Values estimated by a neural network for possibly hypothetical materials (not simulated directly).

Calculations on Nd on Cd's site in CdZn3Se4 (space group P-4m2) with ML-HSE06 (remark: further charges may be stable; 4f levels left out) yield a (+1/0) defect level above the top of the valence band of 2.11 eV.

With ML-HSE06, we obtain for Si replacing B in PrB2O4Cl (space group P-1) (remark: further charges may be stable; 4f levels left out) a (+1/0) defect level above the top of the valence band of 4.28 eV.